formula  symmetry  system  method  remark  (0/-1) level relative to the valence band maximum [eV]
potassium lithium tin telluride (KLiSn2Te3)  P4/nmm  antimony-on-tin substitution (SbSn)  ML-HSE06 hybrid DFT  further charges may be stable  0.5
magnesium zinc selenide (MgZnSe2)  P-4m2  nickel-on-zinc substitution (NiZn)  ML-r2SCAN+rVV10 with HSE06 band edges  further charges may be stable  2.3